Rough figures, taken from calculations and perturbed at random.

If you need the migration barrier within the (0 0 1) plane for migration of the Co(Ta)–V(Ta) pair in WC-type TaN, approximate r²SCAN gives about 2.9 eV.
If you need the barrier height for holes going from ZrSSe to Mg(OH)2 for Mg(OH)2 on ZrSSe (remark: unreliable, as it has next to no gap; this method failed a lab check: barrier for holes), approximate r²SCAN+rVV10 with HSE06 band edges gives -0.1 eV.
This section concerns the Si0.5Ge0.5/amorphous Ti0.50(Si,Ge)0.50 interface (sample 4) with B in place of Si at site 1 of layer 2 (neighboring atoms: 3 Ge and 1 Si), whose change in electron Schottky barrier height in approximate HSE06 + spin-orbit coupling is 0.09 eV.
Evaluating the (+1/+2) charge transition level above the VBM for the Ti(Hf)-N(i) complex in monoclinic HfO2 (P21/c, No. 14) (remark: Ti_Hf–N_i can rearrange into a lower defect) with approximate HSE06 gives about 2.2 eV.
